Estimates, from a fitted model

Columns: ML-estimated band-gap energy [eV]; ML-estimated bulk modulus [GPa]; ML-estimated static dielectric constant; ML-estimated rigidity modulus [gigapascals]; ML-estimated heat of formation [eV/atom]
Ba₂GdIn₀.₉₆Tl₀.₀₄Se₅ = 2.2, 42.5, 15.3, 22.0, -1.8
Y₁.₉₈La₀.₀₂ZrO₅ = 5.1, 150, 15.7, 76, -3.9
CsZr0.4W1.6O6 = 3.5, 67, 24.4, 35.2, -2.5
Er₄Y₂Te₉ = 0.80, 46.1, 18.4, 24.4, -1.6
Cd₀.₃Ca₀.₇O = 4.1, 120, 13.7, 69, -2.7
Li0.5CoS1.5 = 0.52, 63, 14.5, 30.2, -0.73
Pr₂Re₂O₆.₄₄S₀.₅₆ = 1.0, 156, 19.8, 70, -2.6
NbS₂F (space group Pm3̄m) = 1.3, 32.2, 36.2, 26.1, -1.7